Predictions of a model fitted to DFT (not first-principles results).

Q: What does ML-r²SCAN with HSE06 band edges give for YCu2/Si(001), with interfacial Sc (remark: this method failed a lab check)?
A: The n-type barrier height is 0.20 eV.